| compound | symmetry | theory | result |
|---|---|---|---|
| Ba<sub>2</sub>SiIr<sub>3</sub>O<sub>12</sub> | P2/c, No. 13 | ML-r²SCAN | net magnetic moment μ 0.001 μB per atom |
| Sr<sub>4</sub>MgOs<sub>3</sub>O<sub>12</sub> | Im-3m, No. 229 | ML-r²SCAN | ratio of bulk modulus to shear modulus 1.82 |